Task: estimate the ML-DFT (r2SCAN) result for Sc3TiZn2 in Cmmm.
Answer: CIE L* 75

Q: What does ML-DFT (r2SCAN) give for TaZn2In in P4/mmm?
A: The lowest plasma frequency ωp is 4.9 eV.